Machine-learning estimates, not calculations

{"compound": "Pt (100)/Ag₂F (01-11) junction", "method": "ML-estimated r2SCAN+rVV10", "work of interfacial separation [J m-2]": 2.3}
{"compound": "Pm-3m PdCu3(100) on P-6m2 LiPd(10-11)", "method": "ML-estimated r2SCAN+rVV10", "work of interfacial separation [J m-2]": 3.02}
{"compound": "Sc₃InN (110)/LaCuO₃ (11-20) junction", "method": "ML-estimated r2SCAN+rVV10", "work of interfacial separation [J m-2]": 5.36}
{"compound": "I4/mmm WSi2(001) on P3121 IrGe4(10-11)", "method": "ML-estimated r2SCAN+rVV10", "work of interfacial separation [J m-2]": 2.79}
{"compound": "CaS (100)/BeTe (100) junction", "method": "ML-estimated r2SCAN+rVV10", "work of interfacial separation [J m-2]": 0.94}
{"compound": "W₂C (010)/CuAu (101) junction", "method": "ML-estimated r2SCAN+rVV10", "work of interfacial separation [J m-2]": 3.59}
{"compound": "ThRh₃ (110)/Pt₂Si₃ (10-10) junction", "method": "ML-estimated r2SCAN+rVV10", "work of interfacial separation [J m-2]": 4.43}
{"compound": "ZrTe (10-10)/hexagonal GaN (11-20) junction", "method": "ML-estimated r2SCAN+rVV10", "remark": "this method failed a lab check: work of separation", "work of interfacial separation [J m-2]": 0.79}
{"compound": "Hf₅Al₃N (10-10)/AlAsO₄ (10-12) junction", "method": "ML-estimated r2SCAN+rVV10", "remark": "this method failed a lab check: work of separation", "work of interfacial separation [J m-2]": 3.15}
{"compound": "YCu₅ (10-10)/RbF (100) junction", "method": "ML-estimated r2SCAN+rVV10", "remark": "this method failed a lab check: work of separation", "work of interfacial separation [J m-2]": 0.67}
{"compound": "Pt (100)/WSi₂ (110) junction", "method": "ML-estimated r2SCAN+rVV10", "work of interfacial separation [J m-2]": 4.99}
{"compound": "cubic La (100)/Mg (10-11) junction", "method": "ML-estimated r2SCAN+rVV10", "work of interfacial separation [J m-2]": 1.55}
{"compound": "Bi₂MgO₆ (100)/B (01-12) junction", "method": "ML-estimated r2SCAN+rVV10", "work of interfacial separation [J m-2]": 4.78}
{"compound": "Fm-3m Fe3Al(100) on P63/mmc Ru2B3(10-12)", "method": "ML-estimated r2SCAN+rVV10", "work of interfacial separation [J m-2]": 5.05}
{"compound": "NaI (110)/cubic ZnS (110) junction", "method": "ML-estimated r2SCAN+rVV10", "work of interfacial separation [J m-2]": 0.36}
{"compound": "P63mc MoN(11-20) on R-3m PtCoO2(0001)", "method": "ML-estimated r2SCAN+rVV10", "work of interfacial separation [J m-2]": 5.33}